These calculated values have been blurred a little, so none is exact.

Question: For Al on Zr's site next to Ga on Hf's site in HfZrO4 (Pc, an ordered alloy) (remark: the host may rearrange around Al_Zr–Ga_Hf(+1); the host may rearrange around Ga_Hf(+1)), what is the binding energy (positive if they attract) (Al_Zr(0) + Ga_Hf(+1) → Al_Zr–Ga_Hf(+1)) in approximate HSE06? Answer: 1.12 eV.
When the Cl_i–C_Si complex in diamond cubic Si is treated with approximate HSE06, the binding energy (positive if they attract) (C_Si(0) + Cl_i(0) + e⁻ → C_Si–Cl_i(-1)) is 0.9 eV.
Estimated binding energy (positive if they attract) (Mg_Hf(-2) + Ta_Hf(-4) → Mg_Hf–Ta_Hf(-6)) for the Ta_Hf–Mg_Hf complex in polar orthorhombic HfO2 (Pca21, orthorhombic) (remark: some electrons of Mg_Hf–Ta_Hf(-6) may be the host's own; Mg_Hf–Ta_Hf(-6) may not be converged; some electrons of Ta_Hf(-4) may be the host's own) (approximate r2SCAN): about -1.33 eV.
For the H_i–C_O complex in quartz (SiO2) (P3221, trigonal), the approximate HSE06 binding energy (positive if they attract) (Fermi level at the valence band's top) is about -2.81 eV.
